Compound & Symmetry & Method & Unscreened plasma energy of the conduction electrons [eV] \\
\hline
Zr10Sc2Cu3Pt5 & P63/mmc & ML-DFT-r2SCAN & 2.02 \\